Surrogate-model predictions

1. Cs₂PbCl₆ (111) on top of hexagonal Si₃N₄ (0001): estimated r2SCAN+rVV10 work of separation W_sep 1.44 J/m²
2. Ni₂Si (101) on top of PdAs₂ (111): estimated r2SCAN+rVV10 work of separation W_sep 2.63 J/m²